# Values estimated by a neural network (not first-principles results)

[ML-DFT (r2SCAN)] rhombohedral AlGa4Sc2La (space group #166): plasma frequency ω_p = 3.69 eV
[ML-DFT (r2SCAN)] orthorhombic GaBe3CaC3N5 (space group #69): predicted VBM–CBM gap = 1.37 eV
[ML-r²SCAN+rVV10] a-As42Ge17Se41 (remark: a learned potential made the glass): density (d) = 4.49 g/cc
[ML-DFT (r2SCAN)] ReO3/AlGaN2(000-1): γ_int = -2.95 J m-2
[ML-DFT (r2SCAN)] La3Ti2O7 (space group I4/mmm): predicted VBM–CBM gap = 0.00 eV
[ML-r²SCAN with HSE06 band edges] TaB/4H-SiC(0001) (remark: this method failed a lab check): Φ_Bn = 1.34 eV
[ML-r²SCAN+rVV10 with HSE06 band edges] Re(0001) on SnO2(100): Φ_Bn = -0.19 eV
[ML-r²SCAN+rVV10 with HSE06 band edges] marcasite-type NiSb2(010)/orthorhombic SrZrO3(010) Schottky contact (remark: this method failed a lab check): Φ_Bn = 2.12 eV
[ML-DFT (r2SCAN)] Al7Sr8Mg9 (space group R-3m): incompressibility = 33.3 GPa
[ML-r²SCAN with HSE06's shift] a-CaO-SiO2-SrO (24 mol% SiO2 and 12 mol% SrO, balance CaO) (remark: a learned potential made the glass; this method failed a lab check): predicted optical band gap (Tauc) = 5.17 eV
[ML-DFT (PBEsol)] tetragonal Pd5KO4Te2 (space group #123): predicted VBM–CBM gap = 0.00 eV
[ML-DFT (r2SCAN)] trigonal ZnBaS2 (space group #152) (remark: without LO-TO splitting): highest phonon wavenumber at q = 0 (without LO–TO splitting) = 356 cm-1
[ML-hybrid DFT (HSE06)] rhombohedral ZnThSr3F12 (space group #166): high-frequency relative permittivity = 2.29
[ML-r²SCAN+U] trigonal CrPrTeO6(2-1-12) surface (space group #163) (remark: 4f levels left out): valence band maximum below the vacuum level = 5.16 eV
[ML-r²SCAN+rVV10] monoclinic Y7Pr7SiO23 (space group #9): shear modulus = 61 GPa
[ML-OFR2] BaMn3Al10Pd2 (space group Fm-3m): predicted VBM–CBM gap = 0.00 eV